Formula, Space group, System, Functional, WF [eV]
Ni5AuGe, P4/mmm, (100) surface, ML-DFT (r2SCAN), 4.60
(101)-oriented NiW2B4 surface, Immm, -, ML-DFT (r2SCAN), 4.82
(111)-oriented Eu2Pd2Mo3 surface, Cmmm, -, ML-DFT (r2SCAN), 3.27
(20-1)-oriented HfY4O surface, C2/c, -, ML-r2SCAN+rVV10, 3.41